Surrogate-model predictions for known or invented materials (not first-principles results).

ML-r²SCAN+rVV10 with HSE06 band edges run on SrMg₂Bi₂(0001) covered by SrWO₄(101), coincidence cell 2 finished: conduction offset (film less substrate) = 0.12 eV